Estimates, from a fitted model

For each compound: ML-estimated highest Γ-point phonon frequency [cm-1]; ML-estimated bulk modulus K [GPa]; ML-estimated Debye temperature [K]
cesium potassium thallium chloride CsK<sub>0.045</sub>Tl<sub>0.855</sub>Cl<sub>3</sub>: 285 17 135
ytterbium zirconium fluoride YbZrF<sub>7</sub>: 669 46 324
hafnium cobalt sulfide Hf<sub>0.99</sub>Co<sub>0.01</sub>S<sub>2</sub>: 329 38 230
K<sub>2</sub>LiMn(CN)<sub>6</sub>: 2117 24 266
Fe(VO<sub>3</sub>)<sub>3</sub> (P6<sub>3</sub>): 970 64 408
Pb0.59Sn0.41Se: 52.1 52 183
Cs3BiO8: 834 26 167
VAlSO7: 1291 39 484